A fitted model's guesses for possibly hypothetical materials.

With ML-r²SCAN, we obtain for AgIr$_{5}$Pt$_{4}$ (P4/mmm) a Debye temperature θ$_{D}$ of 323 K. Calculations on Hf$_{4}$Nb$_{3}$Si$_{2}$Ni$_{3}$ (I4mm) with ML-r²SCAN yield a Debye temperature θ$_{D}$ of 339 K. With ML-r²SCAN, we obtain for Ti$_{3}$Ni$_{2}$Si$_{4}$ (C2/m) a Debye temperature θ$_{D}$ of 551 K. With ML-r²SCAN, we obtain for Y$_{2}$Ba$_{3}$In$_{2}$ (C2/m) a Debye temperature θ$_{D}$ of 160 K. With ML-r²SCAN, we obtain for AgNbF$_{6}$ (P$\bar{3}$1c) a Debye temperature θ$_{D}$ of 141 K. With ML-r²SCAN, we obtain for Sr$_{12}$TiAg$_{6}$ (Im$\bar{3}$) a Debye temperature θ$_{D}$ of 149 K. Calculations on potassium hexafluoroantimonate (R$\bar{3}$) with ML-r²SCAN yield a Debye temperature θ$_{D}$ of 225 K. Calculations on CrSiSe$_{3}$ (R$\bar{3}$) with ML-r2SCAN+rVV10 yield a Debye temperature θ$_{D}$ of 260 K. With ML-r2SCAN+rVV10, we obtain for NaTiO$_{3}$ (Pmma) a Debye temperature θ$_{D}$ of 571 K. With ML-r²SCAN, we obtain for BaCa2MgIn4 (R-3m) a Debye temperature θ$_{D}$ of 191 K. With ML-r²SCAN, we obtain for Al$_{6}$Ga$_{2}$NiIr$_{5}$Ru (Immm) a Debye temperature θ$_{D}$ of 427 K. Calculations on La$_{5}$Te$_{6}$Ir$_{2}$RhS$_{6}$ (C2/m) with ML-r2SCAN+rVV10 yield a Debye temperature θ$_{D}$ of 249 K. Calculations on ScZrOsIr (F$\bar{4}$3m) with ML-r²SCAN yield a Debye temperature θ$_{D}$ of 357 K. Calculations on PtZnCr$_{4}$ (P4/mmm) with ML-r²SCAN yield a Debye temperature θ$_{D}$ of 405 K. Calculations on Cs3BaAg7S6 (C2/m) with ML-r²SCAN yield a Debye temperature θ$_{D}$ of 175 K. With ML-r²SCAN, we obtain for Sc$_{6}$ZrAs$_{2}$Se$_{3}$ (C2/m) a Debye temperature θ$_{D}$ of 395 K. Calculations on RbZn4(BO3)(PO4)2 (P21/m) with ML-r²SCAN yield a Debye temperature θ$_{D}$ of 310 K. With ML-r2SCAN+U, we obtain for orthorhombic BaLuFe2O5 (Pmma, No. 51) a Debye temperature θ$_{D}$ of 417 K. With ML-r²SCAN, we obtain for La$_{4}$Ag$_{2}$Au$_{5}$ (P2/m) a Debye temperature θ$_{D}$ of 148 K. Calculations on Sc$_{3}$CoAl$_{3}$Ge$_{2}$ (P$\bar{6}$2m) with ML-r²SCAN yield a Debye temperature θ$_{D}$ of 559 K. Calculations on V$_{5}$Cr$_{6}$Al (Immm) with ML-r²SCAN yield a Debye temperature θ$_{D}$ of 462 K. With ML-r2SCAN+U, we obtain for Ba3CuSb2O9 (Cc) a Debye temperature θ$_{D}$ of 399 K. Calculations on HfTe (Immm) with ML-r²SCAN yield a Debye temperature θ$_{D}$ of 255 K. Calculations on Y$_{2}$O (P$\bar{3}$1m) with ML-r²SCAN yield a Debye temperature θ$_{D}$ of 375 K.